According to ML-DFT-r2SCAN, GdFeC(102) in P4₂/mmc, no. 131 has an electron work function of 3.22 eV.

At the ML-DFT-r2SCAN level, Ca₂ScGe₄Sb₃ in P4̄m2, no. 115 shows a predicted band gap of 0.00 eV.

At the ML-r2SCAN+rVV10 level, C₃H₉In in R3̄, no. 148 shows an effective hole mass of 5.1 mₑ.

According to ML-DFT-r2SCAN, VSc(001) in P4/nmm, no. 129 has an electron work function of 3.13 eV.

According to ML-r2SCAN with HSE06's shift, amorphous Ge53Sb20S27 (remark: a learned potential made the glass; this method failed a lab check) has a predicted Tauc-plot optical bandgap of 0.38 eV.

At the ML-r2SCAN+rVV10 with HSE06 band edges level, a film of TiSi(110) (Pnma) on LiO(101̄0) (P6₃/mmc) (remark: this method failed a lab check) shows a barrier height Φ_Bn of 2.14 eV.

According to ML-DFT-r2SCAN, Ba₆Li₂SO₂₀ in P1̄, no. 2 has an electronic contribution to the dielectric constant of 3.07.

At the ML-GW (G₀W₀@HSE06) level, Ga₄P₃As in P4̄3m, no. 215 shows a predicted band gap of 2.28 eV.

According to ML-DFT-HSE06, Bi₅O₇Cl in P4̄3m, no. 215 has a predicted band gap of 3.87 eV.

At the ML-DFT-r2SCAN level, Ba₂Sn₃O₈ in C2/m, no. 12 shows a formation energy of -2.28 eV atom⁻¹.

At the ML-r2SCAN+rVV10 level, Ca₂In₂O₅(010) in Ima2, no. 46 shows an ionization energy of 6.08 eV.

According to ML-r2SCAN+rVV10 with HSE06 band edges, P-3m1 CaZn2P2(0001) on Fd-3m C(111) has a barrier height for holes going from CaZn₂P₂ to C of 0.58 eV.

According to ML-DFT-r2SCAN, MgHfCoPt in F4̄3m, no. 216 has a plasma energy of 3.93 eV.

According to ML-r2SCAN+rVV10, Rb₃TlBr₄ in P2/c, no. 13 has a predicted band gap of 4.23 eV.

According to ML-r2SCAN with HSE06 band edges, Ag vacancy in Ag2MnGeS4 in I-4 (in the growth that favours it most) (remark: further charges may be stable) has a formation energy for E_F in the middle of the band gap of 0.15 eV.

According to ML-DFT-r2SCAN, amorphous SiO2/HfO2 with an oxide layer of 75% V and 25% Zr (remark: a learned potential made the glass; this method failed a lab check; the HfO2 is largely crystalline) has a V_th shift of -0.192 V.